compound  symmetry  method  remark  estimated VBM–CBM gap [eV]
tetragonal InSr₂BaN  P4/mmm  ML-HSE06  -  0.00
tetragonal Y₂Ac₂Te₃Se₃  I4/m  ML-HSE06  -  1.74
orthorhombic Nb₂Li₂Na₃KO₈  Cmc2₁  ML-HSE06  -  5.87
monoclinic Mg₃SiPN₅  P2₁  ML-HSE06  -  5.01
cubic Cr₄Cu₃TmO₁₂  Im3̄  ML-HSE06  4f levels left out  0.56
hexagonal Ga₃YN₄  P6₃mc  ML-DD-r2SCANH with spin-orbit coupling  -  3.02
monoclinic ZrBa₃O₅  C2/m  ML-HSE06  -  4.27
Hg3As4O8  P21/c  ML-DD-r2SCANH with spin-orbit coupling  -  4.08